Estimates for ideal, clean interfaces

We ran ML-predicted r²SCAN+rVV10 on P63/mmc CrSb(0001) on P4/mmm MnIr(110) and found that its W_sep is 3 J m-2.
When hexagonal Ti2InN(0001) covered by L12 Ni3Si(100) is calculated with ML-predicted r²SCAN+rVV10, the W_sep is 5.5 J m-2.
When tetragonal Y2BiO2(101) covered by rhombohedral PtTe(0001) is calculated with ML-predicted r²SCAN+rVV10, the W_sep is 0.9 J m-2.
We ran ML-predicted r²SCAN+rVV10 on trigonal SiTe2(01-11) covered by cubic LaZn(110) and found that its W_sep is 2 J m-2.
When hexagonal NiAs(10-10) covered by hexagonal V2AlC(0001) is calculated with ML-predicted r²SCAN+rVV10, the W_sep is 3.7 J m-2.
When hexagonal MgB2(0001) covered by tetragonal MoSi2(001) is calculated with ML-predicted r²SCAN+rVV10, the W_sep is 3.6 J m-2.
When orthorhombic Sr3As4(110) covered by cubic RbMnF3(100) is calculated with ML-predicted r²SCAN+rVV10, the W_sep is 1 J m-2.
When rhombohedral AgScO2(0001) covered by orthorhombic PdF4(110) is calculated with ML-predicted r²SCAN+rVV10, the W_sep is 1.7 J m-2.
We ran ML-predicted r²SCAN+rVV10 on Pm-3m Ti3InN(110) on F-43m InAs(110) (remark: this method failed a lab check: work of separation) and found that its W_sep is 2.6 J m-2.
When pyrite-type PtAs2(110) covered by hexagonal NbN(10-10) is calculated with ML-predicted r²SCAN+rVV10 (remark: this method failed a lab check: work of separation), the W_sep is 1.1 J m-2.
We ran ML-predicted r²SCAN+rVV10 on Fd-3m SrPd2(111) on Fm-3m DyH2(111) and found that its W_sep is 1.5 J m-2.
When cubic Nb3Sn(111) covered by hexagonal Tc(0001) is calculated with ML-predicted r²SCAN+rVV10, the W_sep is 4.2 J m-2.